| compound | symmetry | theory | remark | result |
|---|---|---|---|---|
| junction between In₀.₁₈₇₅Al₀.₅Ga₀.₃₁₂₅P and Al₀.₂₅Ga₀.₇₅As₀.₈₁₂₅Sb₀.₁₈₇₅ (substrate: GaAs(110)) | - | ML-HSE06 + spin-orbit coupling | this method failed a lab check | CBM of Al₀.₂₅Ga₀.₇₅As₀.₈₁₂₅Sb₀.₁₈₇₅ relative to In₀.₁₈₇₅Al₀.₅Ga₀.₃₁₂₅P 0.1 eV |
| Ba₁₀Mg₃Mn₂Ag₅ | P3̄m1 | ML-r²SCAN | - | average linear thermal expansion coefficient at 300 K 20 ×10⁻⁶ K⁻¹ |
| Rh₃GaAl₂ | P4/mmm | ML-r²SCAN | - | E_form -1.0 eV/atom |
| amorphous MgZrGeP (atomic ratio Mg:Zr:Ge:P = 17:15:12:56) | - | ML-r²SCAN | a learned potential made the glass | density (d) 3.8 g cm⁻³ |
| amorphous Hf48Se52 | - | ML-r2SCAN+rVV10 | a learned potential made the glass | density (d) 9.9 g cm⁻³ |
| CaTiO₃ (010) [Pnma] deposited on SrO (100) [Fm3̄m] | - | ML-r2SCAN+rVV10 | this method failed a lab check | W_sep 1.9 J/m^2 |
| MgNi₃Si₂ | P6/mmm | ML-HSE06 | - | estimated energy gap 0.0 eV |
| bilayer Nb2SiO4 | - | ML-r2SCAN+rVV10 | this method failed a lab check | work of separation W_sep 0.37 J/m^2 |